| crystal | symmetry | system | method | median lifetime of heat-carrying phonons [ps] |
|---|---|---|---|---|
| K2PtS2 | Immm | at a temperature of 300 K | ML-r2SCAN+rVV10 | 8.5 |